These notes report only estimates from a machine-learned model of what the named methods would give, not calculations or measurements. Some random noise has been added.

For a system consisting of the vacancy–Ni complex (V_Si–Ni_Si) in zinc-blende Si0.5Ge0.5 (modeled as an ordered alloy), the estimated HSE binding energy (positive means attraction) for neutral defects is 0.5 eV.
If you need the pair binding energy (neutral pair from neutral constituents, positive = bound) for an interstitial Pt atom paired with an interstitial Mo atom in diamond-cubic germanium (Fd-3m, no. 227), estimated HSE gives 1.4 eV.
If you need the incremental interstitial binding energy for interstitial Ag attached to a dopant-vacancy complex of composition Ga4V in diamond cubic Si (Fd-3m) (remark: all defects neutral), estimated HSE gives 3.3 eV.
Here the binding energy (positive if they attract) (between neutral defects) for B on Ge's site next to Ni on Ge's site in zinc-blende SiGe (F-43m, an ordered alloy) is given by estimated HSE as -0.03 eV.
Based on estimated HSE, the total binding energy for a dopant-vacancy complex of composition S4V in germanium (remark: all defects neutral) is estimated at 8.5 eV.
This section concerns a complex of a substitutional P dopant and a Co interstitial defect in Si, whose complex binding energy for neutral defects (isolated defects minus complex) in estimated HSE is about 0.7 eV.
The estimated HSE binding energy of the added interstitial for Zn at an interstitial site held at the vacancy-centred MgV cluster in diamond-cubic Ge (Fd-3m) (remark: all defects neutral) is about 3.3 eV.
Going by estimated HSE, the binding energy (positive if they attract) (between neutral defects) for a substitutional Hf atom next to a substitutional Re atom in diamond-cubic Ge (Fd-3m, cubic) should be 1.2 eV.
Estimated HSE binding energy (positive if they attract) (between neutral defects) for a substitutional bismuth impurity at the silicon site paired with the tungsten interstitial (Bi_Si–W_i) in zinc blende Si0.5Ge0.5 (F-43m, no. 216, an ordered alloy): -0.1 eV.
For a single C2P2V defect in silicon-I, the total binding energy (fully separated minus clustered, neutral charge states throughout) at the estimated HSE level of theory is 5.13 eV.
Question: For the Na-C pair (Na_i–C_i) in diamond cubic silicon (No. 227), what is the E_bind for neutral defects (energy cost of separating the pair) in estimated HSE? Answer: 1.4 eV.
For a system consisting of the sulfur–sulfur complex (Sᵢ–Sᵢ) in zinc-blende Si₀.₅Ge₀.₅ (ordered alloy phase), the estimated HSE Eb (neutral defects, positive means attraction) is 0.86 eV.
The estimated HSE result for the full dissociation energy (cost of separating the cluster into a vacancy and individual dopants, all neutral) of the vacancy-centred Te3NV cluster in diamond cubic Si (Fd-3m, no. 227) is 10.6 eV.
